Within ML-r2SCAN, a solid solution of beryllium in copper at a temperature of 500 K is found to have a grain-boundary segregation free energy ΔG_seg of -0.41 eV. a solid solution of magnesium in silver at a temperature of 550 K was studied in ML-r2SCAN, where its grain-boundary segregation free energy ΔG_seg equals -0.14 eV. H in Co at 650 K was studied in ML-r2SCAN, where its grain-boundary segregation free energy ΔG_seg equals -0.21 eV. Within ML-r2SCAN, Br in Ag at 700 K is found to have a grain-boundary segregation free energy ΔG_seg of -0.51 eV.